ML-r²SCAN gives a Sn contact on AlAs(110) an interface energy per unit area of 0.64 J/m².
ML-r²SCAN gives a Ti₂Pd contact on AlGaN₂(0001̄) an interface energy per unit area of -0.60 J/m².
ML-r²SCAN predicts that a La₂Sb contact on Si(111), with segregated La has an interface energy per unit area of -0.40 J/m².
ML-r²SCAN gives a HfB₂ contact on Si(100), with segregated Pt an interface energy per unit area of 1.58 J/m².
ML-r²SCAN predicts that an Os contact on GaN(0001̄) has an interface energy per unit area of 2.81 J/m².
ML-r²SCAN gives a CuAl₂ contact on Ga₂AsSb(110) an interface energy per unit area of 0.80 J/m².
ML-r²SCAN predicts that a TaPd₃ contact on InP(100) has an interface energy per unit area of 0.40 J/m².
ML-r²SCAN predicts that CaN on CdSe(000-1) has an interface energy per unit area of -1.40 J/m².
ML-r²SCAN predicts that a ScIr₂ contact on β-Ga₂O₃(100) has an interface energy per unit area of -1.34 J/m².
ML-r²SCAN gives TaRh3 on 6H-SiC(0001) an interface energy per unit area of 0.93 J/m².
ML-r²SCAN predicts that a NiSi₂ contact on Ga₂AsSb(001) has an interface energy per unit area of 0.83 J/m².
ML-r²SCAN gives a TiPt₃ contact on Ge(100) an interface energy per unit area of 0.54 J/m².
ML-r²SCAN predicts that a WIr contact on H-terminated diamond(111) has an interface energy per unit area of 1.93 J/m².
ML-r²SCAN gives YPt2 on AlGaN2(0001) an interface energy per unit area of 1.06 J/m².
ML-r²SCAN gives a ZrMo₂ contact on InGaP₂(001) an interface energy per unit area of -0.49 J/m².
ML-r²SCAN predicts that NiAs on 4H-SiC(0001) has an interface energy per unit area of 1.51 J/m².
ML-r²SCAN predicts that a CrP₂ contact on AlN(0001) has an interface energy per unit area of 2.21 J/m².
ML-r²SCAN predicts that a HfPt₃ contact on Cd₂SeTe(001) has an interface energy per unit area of 1.23 J/m².
ML-r²SCAN predicts that a La₅Si₃ contact on CdS(0001̄) has an interface energy per unit area of -2.52 J/m².
ML-r²SCAN predicts that ScPd2Ga on GaSb(110) has an interface energy per unit area of 0.46 J/m².
ML-r²SCAN predicts that a FeB₄ contact on β-Ga₂O₃(2̄01) has an interface energy per unit area of 1.08 J/m².
ML-r²SCAN gives Hf2Au on GaP(110) an interface energy per unit area of 0.16 J/m².
ML-r²SCAN predicts that a Zr₂Si contact on GaN(0001̄) has an interface energy per unit area of -1.06 J/m².
ML-r²SCAN predicts that a Hf₃Rh₅ contact on BAs(001) has an interface energy per unit area of 1.00 J/m².
ML-r²SCAN predicts that Zr2Ni on CdS(000-1) has an interface energy per unit area of -1.40 J/m².
ML-r²SCAN predicts that a TiN contact on Si(111) has an interface energy per unit area of 1.79 J/m².
ML-r²SCAN predicts that a Zr₆FeAl₂ contact on 4H-SiC(0001̄) has an interface energy per unit area of 1.13 J/m².
ML-r²SCAN gives a RhGa contact on AlN(101̄0) an interface energy per unit area of 2.22 J/m².
ML-r²SCAN gives a RhSn contact on Si(111) an interface energy per unit area of 0.02 J/m².
ML-r²SCAN predicts that a NbIr₃ contact on GaSb(110) has an interface energy per unit area of 1.08 J/m².
ML-r²SCAN gives a Sc₅Si₃ contact on GaN(101̄0) an interface energy per unit area of -0.20 J/m².
ML-r²SCAN gives a CuTe contact on AlGaSb₂(110) an interface energy per unit area of 0.29 J/m².